# Output of a DFT surrogate

Calculations on glassy Sn₂₆.₇Zn₅Al₃.₉O₆₄.₃ with ML-r2SCAN+rVV10 (remark: a learned potential made the glass) yield a ΔEf of -1.86 eV/atom. With ML-r2SCAN+rVV10, we obtain for amorphous La51Sr28C21 oxide (remark: a learned potential made the glass) a ΔEf of -3.32 eV/atom. Calculations on glassy Si₂₁.₇Al₉.₆Ca₅.₅O₆₃.₂ with ML-r2SCAN+rVV10 (remark: a learned potential made the glass) yield a ΔEf of -3.10 eV/atom. Calculations on amorphous Nb64Ta26Mo10 oxide with ML-r2SCAN+rVV10 (remark: a learned potential made the glass) yield a ΔEf of -2.84 eV/atom. Calculations on glassy Zn₁₈.₁Sn₁₃Zr₈.₃O₆₀.₆ with ML-r2SCAN+rVV10 (remark: a learned potential made the glass) yield a ΔEf of -2.15 eV/atom. Calculations on non-crystalline iron-scandium-boron (82 at.% Fe, 5 at.% Sc and 13 at.% B) with ML-DFT-r2SCAN (remark: a learned potential made the glass) yield a ΔEf of 0.05 eV/atom. With ML-r2SCAN+rVV10, we obtain for glassy Ta₂₃.₃Si₁₂.₆O₂₅.₇N₃₈.₅ (remark: a learned potential made the glass) a ΔEf of -1.85 eV/atom. With ML-r2SCAN+rVV10, we obtain for glassy germanium-tellurium-sulfur (44 at.% Ge, 14 at.% Te and 42 at.% S) (remark: a learned potential made the glass) a ΔEf of -0.13 eV/atom. Calculations on glassy Zr₁₅.₈Ga₁₃.₆In₇.₄O₆₃.₂ with ML-r2SCAN+rVV10 (remark: a learned potential made the glass) yield a ΔEf of -2.72 eV/atom. With ML-r2SCAN+rVV10, we obtain for amorphous Hf52Bi28Sb20 oxide (remark: a learned potential made the glass) a ΔEf of -2.67 eV/atom. Calculations on glassy Bi₁₈.₂Ge₉.₅Zr₈.₇O₆₃.₆ with ML-r2SCAN+rVV10 (remark: a learned potential made the glass) yield a ΔEf of -2.05 eV/atom. With ML-r2SCAN+rVV10, we obtain for glassy gallium-tellurium-selenium (16 at.% Ga, 32 at.% Te and 52 at.% Se) (remark: a learned potential made the glass) a ΔEf of -0.19 eV/atom. Calculations on glassy Hf₁₆.₃Al₁₃La₄Si₂.₉O₆₃.₈ with ML-r2SCAN+rVV10 (remark: a learned potential made the glass) yield a ΔEf of -3.51 eV/atom. Calculations on glassy Zn₃₄.₄In₁₀.₂Si₁.₉O₅₃.₅ with ML-r2SCAN+rVV10 (remark: a learned potential made the glass) yield a ΔEf of -1.68 eV/atom. With ML-r2SCAN+rVV10, we obtain for glassy boron-carbon-nitrogen (49 at.% B, 34 at.% C and 17 at.% N, 1.827 g/cc) (remark: a learned potential made the glass) a ΔEf of -0.02 eV/atom. Calculations on glassy Zn₂₅.₈Sn₁₁.₂Ga₆O₅₇.₁ with ML-r2SCAN+rVV10 (remark: a learned potential made the glass) yield a ΔEf of -1.69 eV/atom. Calculations on glassy B₁₇.₄Si₁₅.₆Ti₃.₃O₆₃.₈ with ML-r2SCAN+rVV10 (remark: a learned potential made the glass) yield a ΔEf of -2.80 eV/atom. With ML-r2SCAN+rVV10, we obtain for glassy Y₂₁.₇Ti₁₄Ta₁.₁O₆₃.₂ (remark: a learned potential made the glass) a ΔEf of -3.68 eV/atom. Calculations on amorphous Zr43Ta43La14 oxide with ML-r2SCAN+rVV10 (remark: a learned potential made the glass) yield a ΔEf of -3.42 eV/atom. Calculations on glassy Si₂₃.₆Y₁₁.₂B₆.₆O₂₇.₅N₃₁ with ML-r2SCAN+rVV10 (remark: a learned potential made the glass) yield a ΔEf of -2.12 eV/atom. With ML-r2SCAN+rVV10, we obtain for amorphous La89Ca11 oxide (remark: a learned potential made the glass) a ΔEf of -3.58 eV/atom. Calculations on glassy boron-carbon-nitrogen (56 at.% B, 29 at.% C and 15 at.% N, 3.109 g/cc) with ML-r2SCAN+rVV10 (remark: a learned potential made the glass) yield a ΔEf of 0.07 eV/atom. Calculations on amorphous Hf58Al18Si14Ni10 oxide with ML-r2SCAN+rVV10 (remark: a learned potential made the glass) yield a ΔEf of -3.40 eV/atom. Calculations on glassy yttrium-oxygen-hydrogen (77 at.% Y, 11 at.% O and 12 at.% H, 2.171 g/cc) with ML-r2SCAN+rVV10 (remark: a learned potential made the glass) yield a ΔEf of -0.72 eV/atom. With ML-r2SCAN+rVV10, we obtain for glassy Nb₁₉Te₇.₂Zr₃.₉O₆₉.₈ (remark: a learned potential made the glass) a ΔEf of -2.57 eV/atom. With ML-r2SCAN+rVV10, we obtain for glassy Al₁₉.₄Hf₉.₅Si₇.₇O₆₃.₄ (remark: a learned potential made the glass) a ΔEf of -3.29 eV/atom. Calculations on amorphous N31H36B14Hf19 at 2.367 g/cm³ with ML-r2SCAN+rVV10 (remark: a learned potential made the glass) yield a ΔEf of -0.95 eV/atom. With ML-r2SCAN+rVV10, we obtain for amorphous Ta35Ti35Ba16La14 oxide (remark: a learned potential made the glass) a ΔEf of -3.33 eV/atom. With ML-r2SCAN+rVV10, we obtain for glassy Na₃₃.₂Al₁₁.₉Ti₆.₈O₄₈.₁ (remark: a learned potential made the glass) a ΔEf of -2.57 eV/atom. Calculations on glassy arsenic-tellurium-selenium (21 at.% As, 31 at.% Te and 48 at.% Se) with ML-r2SCAN+rVV10 (remark: a learned potential made the glass) yield a ΔEf of 0.05 eV/atom. With ML-r2SCAN+rVV10, we obtain for amorphous As17Ge29Si35Te19 (remark: a learned potential made the glass) a ΔEf of 0.11 eV/atom. With ML-r2SCAN+rVV10, we obtain for glassy titanium-nickel-oxygen-hydrogen (63 at.% Ti, 19 at.% Ni, 9 at.% O and 9 at.% H, 2.303 g/cc) (remark: a learned potential made the glass) a ΔEf of -0.56 eV/atom.